Estimated by a model fitted to DFT

Compound, Theory, Work of separation per unit area [J m-2]
α-V3S(110) on an orthorhombic PdSi(111) substrate, estimated r²SCAN+rVV10, 2.77
tetragonal TiAl3(112) on a tetragonal NbPd3(001) substrate, estimated r²SCAN+rVV10, 4.15